Values estimated by a neural network for real and hypothetical materials:

Formula  Symmetry  Theory  Estimated band gap [eV]
TiRhGe  P-62m  ML-r2SCAN meta-GGA  0.00